Estimates, from a fitted model

ML-estimated highest optical phonon frequency [cm⁻¹]:
Ag2Pd3Se4 = 226
EuGe2Au2 = 212
CaBi2F8 = 485
BrO5P = 1142
BiCl6Ga = 378
PrFe3(BO3)4 = 1298
YH9CSe2NO10 (P-1) = 3021
Si0.9Ge0.1Se2S6 = 625
Zn0.22Mg0.78Ga2O4 = 743
La2ClHfN3 = 678
Al2Ir2O7 = 792
Ba4P3 = 270
SbIF12 = 801
Ni1.02O1.94S0.06 = 749
CaP2 = 445
AlCu3N11 = 1931
Tb2Se4O11 = 892
CrSbTe4 = 222
KTi2O4 (No. 227) = 693
Ce0.08Nd0.92O1.9 (No. 225) = 604
Sr4Ni3Sb6Pd2O24 = 775
Rb2Ba0.94Sr0.06Mo2O8 = 922
InP0.96Sb0.04 = 322
TeN2 = 1401